# Estimates from a network trained on simulations

Q: What does ML-r2SCAN+rVV10 give for monolayer tungsten diselenide contacted by titanium (0001)?
A: The W_ad (unrelaxed) is 1.6 J/m².

Q: What does ML-r2SCAN+rVV10 give for monolayer antimonene contacted by dicalcium nitride?
A: The W_ad (unrelaxed) is 1.8 J/m².

Q: What does ML-r2SCAN+rVV10 give for monolayer phosphorene contacted by titanium disulfide?
A: The W_ad (unrelaxed) is 0.3 J/m².

Task: estimate the ML-r2SCAN+rVV10 result for monolayer platinum diselenide contacted by nickel ditelluride.
Answer: W_ad (unrelaxed) 0.3 J/m²

Q: What does ML-r2SCAN+rVV10 give for monolayer hafnium diselenide contacted by zirconium nitride (100)?
A: The W_ad (unrelaxed) is 1.5 J/m².

Task: estimate the ML-r2SCAN+rVV10 result for monolayer zirconium triselenide contacted by tin (101).
Answer: W_ad (unrelaxed) 0.7 J/m²

Task: estimate the ML-r2SCAN+rVV10 result for monolayer tin disulfide contacted by iron (110).
Answer: W_ad (unrelaxed) 5.8 J/m²

Task: estimate the ML-r2SCAN+rVV10 result for monolayer WSi2N4 on AuAl2(111).
Answer: W_ad (unrelaxed) 0.3 J/m²

Q: What does ML-r2SCAN+rVV10 give for monolayer zirconium trisulfide contacted by titanium ditelluride?
A: The W_ad (unrelaxed) is 0.3 J/m².

Task: estimate the ML-r2SCAN+rVV10 result for monolayer α-In2Se3 (tetrahedral indium down) contacted by zirconium ditelluride.
Answer: W_ad (unrelaxed) 0.3 J/m²

Q: What does ML-r2SCAN+rVV10 give for monolayer gallium telluride contacted by CuZn (110)?
A: The W_ad (unrelaxed) is 0.4 J/m².

Task: estimate the ML-r2SCAN+rVV10 result for monolayer phosphorene contacted by yttrium (0001).
Answer: W_ad (unrelaxed) 3.9 J/m²

Task: estimate the ML-r2SCAN+rVV10 result for monolayer gallium(II) sulfide contacted by titanium (0001).
Answer: W_ad (unrelaxed) 6.0 J/m²

Task: estimate the ML-r2SCAN+rVV10 result for monolayer bismuth telluride contacted by indium (001).
Answer: W_ad (unrelaxed) 0.4 J/m²

Q: What does ML-r2SCAN+rVV10 give for monolayer tin selenide contacted by antimony (0001)?
A: The W_ad (unrelaxed) is 0.4 J/m².

Task: estimate the ML-r2SCAN+rVV10 result for monolayer α-In2Se3 (octahedral In down) on TiTe2.
Answer: W_ad (unrelaxed) 0.3 J/m²

Q: What does ML-r2SCAN+rVV10 give for monolayer hafnium diselenide contacted by vanadium nitride (100)?
A: The W_ad (unrelaxed) is 0.6 J/m².

Task: estimate the ML-r2SCAN+rVV10 result for monolayer α-In2Se3 (octahedral In down) on 1T-TaS2.
Answer: W_ad (unrelaxed) 0.3 J/m²

Task: estimate the ML-r2SCAN+rVV10 result for monolayer bismuth selenide contacted by nickel disilicide (111).
Answer: W_ad (unrelaxed) 0.5 J/m²

Task: estimate the ML-r2SCAN+rVV10 result for monolayer bismuth selenide contacted by nickel disilicide (110).
Answer: W_ad (unrelaxed) 0.4 J/m²

Task: estimate the ML-r2SCAN+rVV10 result for monolayer indium monoselenide contacted by bismuth (0001).
Answer: W_ad (unrelaxed) 0.3 J/m²

Task: estimate the ML-r2SCAN+rVV10 result for monolayer molybdenum diselenide contacted by copper (110).
Answer: W_ad (unrelaxed) 1.0 J/m²

Task: estimate the ML-r2SCAN+rVV10 result for monolayer molybdenum diselenide contacted by niobium disulfide.
Answer: W_ad (unrelaxed) 0.4 J/m²

Task: estimate the ML-r2SCAN+rVV10 result for monolayer tin selenide contacted by lead (110).
Answer: W_ad (unrelaxed) 0.5 J/m²